All results below come from a machine-learned surrogate that estimates what the named method would give; none is a calculation or measurement. Some random noise has been added.

With surrogate r2SCAN, the work of separation after relaxation for the Mg(0001)/β-YF3-structured YF3(010) interface with 1.17 ML of chlorine (remark: not checked against measurements) is about 0.5 J/m2.
Within surrogate r2SCAN, the segregation energy (final minus initial energy as the dopant leaves the semiconductor interior for the best interface site) for germanium substituting for Si where Y2Au (relaxed from COD 2018284) meets Si(100) (remark: an idealized interface) comes to 0.0 eV.
Surrogate HSE06 association energy for neutral pair from neutral constituents (isolated defects minus complex) for the arsenic-nitrogen pair (As_Ge–N_Si) in zinc-blende Si₀.₅Ge₀.₅ (F4̄3m, an ordered alloy): about 1.6 eV.
Estimated work of separation (relaxed separated slabs minus the joined interface, per unit area, with the impurity on its preferred side) for an overlayer of Ag(111) on W5Si3-structured Mo5Si3(101) with sulfur at 0.40 monolayer coverage at the buried interface (remark: not checked against measurements) (surrogate r2SCAN): 0.77 J/m2.
Applied to substitutional sulfur on the Si site at the buried interface of PdGa-covered Si(111) (remark: an idealized interface), surrogate r2SCAN gives the bulk-to-interface transfer energy (dopant energy at the best interface site minus that in the semiconductor) as -2.3 eV.
With exchange and correlation described by surrogate r2SCAN, the interfacial work of separation for the Ni(001)/SiC(110) (zinc blende type) boundary decorated with an amount of fluorine equivalent to 3/4 ML (remark: not checked against measurements) is 0.17 J/m2.
Property: binding energy of the complex (neutral pair from neutral constituents, energy cost of separating the pair); system: Be_{Zn}–Ta_{Zn} in ZnTe; surrogate HSE06 value: 0.57 eV.
Surrogate r2SCAN+rVV10 | the Ag(111)/Hf-terminated aluminium diboride-structured HfB2(0001) boundary decorated with 13.5 atoms of carbon per square nanometre (remark: this method has passed no lab check, and failed one on pairs that react) | relaxed separation energy per unit area | 1.4 J/m2
The Eb (energy cost of separating the pair) for neutral pair from neutral constituents obtained with surrogate HSE06 for Si(O)-Na(i) in m-HfO2 is 2.15 eV.
According to surrogate r2SCAN, the best-site segregation energy for a single oxygen interstitial at the plane of contact between AuZn and Ge(100) (remark: an idealized interface) equals -1.2 eV.
For the impurity-modified work of separation of a film of Nb(110) on ZrO2(210) (polar orthorhombic hafnia type) with 2.6 atoms of hydrogen per square nanometre at the interface (remark: not checked against measurements), surrogate r2SCAN yields about 1.42 J/m2.
Result for the interface between Na(110) and Ru-terminated caesium chloride-structured RuSi(111) containing 8.2e14 boron atoms per square centimetre (remark: this method has passed no lab check, and failed one on pairs that react), surrogate r2SCAN+rVV10 level, relaxed work of separation: 1.5 J/m2.
The short answer is that the surrogate HSE06 pair binding energy (neutral pair from neutral constituents, positive means attraction) for the N–Br complex (N(i)–Br(N)) in β-Si3N4 is 6.7 eV.
Density functional theory with surrogate HSE06 puts the association energy (positive if bound) for neutral pair from neutral constituents for H replacing Se next to Bi replacing Se (HSe–BiSe) in zinc monoselenide (ZnSe) at 1.40 eV.
In surrogate r2SCAN, the interfacial dopant segregation energy associated with an extra cobalt atom between lattice sites at the SiGe(100) face beneath a layer of YSi (remark: an idealized interface) is -2.0 eV.
